Machine-learning estimates (not simulated directly):

We ran ML-r2SCAN meta-GGA on Sc6AuAl3 (space group P21/m) and found that its lowest plasmon energy is 13.6 eV.